Surrogate-model predictions

{"formula": "monoclinic HfO2", "case": "first-neighbour pair formed by one Ag atom in place of a host Hf atom and In on the Hf sublattice", "xc": "ML-estimated HSE06", "binding energy (positive if they attract) (Ag_Hf(-2) + In_Hf(-1) → Ag_Hf–In_Hf(-3)) [eV]": -0.17}